crystal & method & remark & electron injection barrier [eV] \\
\hline
P6422 TaSi2(10-10) on I41/amd HfSiO4(101) & ML-r2SCAN+rVV10 with HSE06 band edges & this method failed a lab check & 2.83 \\
cubic ScPt(110) on orthorhombic Li$_{2}$PdO$_{2}$(001) & ML-r2SCAN+rVV10 with HSE06 band edges & this method failed a lab check & 1.00 \\
Pnma Co2Si(100) on Cmce LaOS(201) & ML-r2SCAN+rVV10 with HSE06 band edges & this method failed a lab check & 1.48 \\
cubic Co$_{2}$MnGe(100) on NdOF(001) (P4/nmm) & ML-r2SCAN+rVV10 with HSE06 band edges & this method failed a lab check; 4f levels left out & 2.87 \\
hexagonal La(0001) on rhombohedral Bi$_{2}$Se$_{3}$(0001) & ML-r2SCAN+rVV10 with HSE06 band edges & this method failed a lab check & -0.61 \\
cubic CoGa(110) on tetragonal Mg$_{2}$NF(101) & ML-r2SCAN+rVV10 with HSE06 band edges & this method failed a lab check & 2.17 \\
cubic Ag(110) on tetragonal CdSiAs$_{2}$(110) & ML-r2SCAN+rVV10 with HSE06 band edges & this method failed a lab check & 0.82 \\
Fm-3m Au(111) on Ia-3 Sc2O3(110), fit 2 & ML-r2SCAN+rVV10 with HSE06 band edges & this method failed a lab check & 3.06 \\